Within ML-HSE06 + SOC, the In0.75Ga0.25As0.5P0.5/CdS interface grown on InP(001) (remark: this method failed a lab check) is found to have a valence band offset (In0.75Ga0.25As0.5P0.5 relative to CdS) of 1.2 eV.